These calculated values have been blurred a little, so none is exact.

Using approximate HSE06 + SOC, we find that the band offset CBM(In0.3125Ga0.6875As0.1875P0.8125) − CBM(GaAs) for the interface of GaAs with In0.3125Ga0.6875As0.1875P0.8125, strained to GaAs (001) is 0.17 eV.
Density functional theory with approximate r²SCAN (VASP, relaxed, k points: 3, spin orbit: False) puts the change in electron Schottky barrier height for the Sb impurity occupying Si site 1 in layer 4 of an amorphous Ti0.50(Si,Ge)0.50 contact to Si0.5Ge0.5 (1 Ge and 3 Si neighbors, wide sample 6) at -0.38 eV.
Evaluating the work of separation for the Pt3Sn (111)/corundum-structured Al2O3 (0001) interface (remark: this method failed a lab check: a work of adhesion's change between two substrates) with approximate r²SCAN+rVV10 gives about 1.11 J/m².
In approximate HSE, the migration energy barrier Em parallel to the (0 0 1) plane associated with Ru_i diffusion in YOF (R-3m, rhombohedral, singly positive, unpaired electrons: 1) (remark: The lowest form's or the saddle's largest moves, in the smaller cell and then in HSE06, add up to over 0.8 Å, so HSE06's value is less sure) is about 3.25 eV.
When interfacial Sn occupying Al or Ga lattice sites in the Al0.5Ga0.5As/GaAs(001) heterostructure (incorporated dose: 0.78x10^14 at/cm2) is treated with approximate r²SCAN, the segregation energy from bulk Al0.5Ga0.5As is about 0.05 eV.
